Machine-learning estimates for known or invented materials.

Task: estimate the ML-HSE06 result for ZrTiZn2WO9 in No. 99.
Answer: estimated band gap Eg 3.08 eV

Q: What does ML-r²SCAN+rVV10 give for amorphous titanium calcium boron oxynitride (Ti0.73Ca0.2B0.07O0.266N) (remark: a learned potential made the glass)?
A: The E_form is -1.93 eV/atom.

Q: What does ML-r²SCAN+rVV10 give for Al2SeS2 in No. 109?
A: The estimated band gap Eg is 3.45 eV.

Q: What does ML-G0W0 with spin-orbit coupling give for BaBiS3 in No. 19?
A: The estimated band gap Eg is 1.70 eV.